NbPt₅ [Cmmm] was studied in ML-r2SCAN, where its electrical resistivity times electron MFP equals 12 ×10⁻¹⁶ Ω m².
Within ML-r2SCAN, ThCoSiNiGe [P4/mmm] is found to have an electrical resistivity times electron MFP of 16 ×10⁻¹⁶ Ω m².
MgHf₅Ni₆ [Immm] was studied in ML-r2SCAN, where its electrical resistivity times electron MFP equals 14 ×10⁻¹⁶ Ω m².
Within ML-r2SCAN, Ni6Au2Ge [C2/m] is found to have an electrical resistivity times electron MFP of 12 ×10⁻¹⁶ Ω m².
Within ML-r2SCAN, Sr₃CuNi₂Sn₃ [Pmc2₁] is found to have an electrical resistivity times electron MFP of 24 ×10⁻¹⁶ Ω m².
Within ML-r2SCAN, La₂Cu₃Ga₄Sn [P-4m2] is found to have an electrical resistivity times electron MFP of 17 ×10⁻¹⁶ Ω m².
Ti₄Pd₃Pt₄ [Immm] was studied in ML-r2SCAN, where its electrical resistivity times electron MFP equals 17 ×10⁻¹⁶ Ω m².
Within ML-r2SCAN, Zn₂Pd₄Au [C2/m] is found to have an electrical resistivity times electron MFP of 13 ×10⁻¹⁶ Ω m².
NiCr₂Se₄ [Fd-3m] was studied in ML-r2SCAN, where its electrical resistivity times electron MFP equals 33 ×10⁻¹⁶ Ω m².
Within ML-r²SCAN+rVV10, CoGe3Se2 [I4/mmm] is found to have an electrical resistivity times electron MFP of 29 ×10⁻¹⁶ Ω m².
Within ML-r2SCAN, Y₆Ni₁₀Sn₄Pt₅W [P-4m2] is found to have an electrical resistivity times electron MFP of 21 ×10⁻¹⁶ Ω m².
Within ML-r2SCAN, Ca₂Cu₄In₃ [Cmce] is found to have an electrical resistivity times electron MFP of 16 ×10⁻¹⁶ Ω m².
Ta₂Ni₇ [C2/m] was studied in ML-r2SCAN, where its electrical resistivity times electron MFP equals 16 ×10⁻¹⁶ Ω m².
Within ML-r2SCAN, Ba22Ga21Cu7Si2Rh2 [P-62m] is found to have an electrical resistivity times electron MFP of 56 ×10⁻¹⁶ Ω m².
CoGdRhO6 [P-31c] was studied in ML-r²SCAN+U, where its electrical resistivity times electron MFP equals 82 ×10⁻¹⁶ Ω m².
Within ML-r2SCAN, Yb2InAsO6 [C2/m] is found to have an electrical resistivity times electron MFP of 42 ×10⁻¹⁶ Ω m².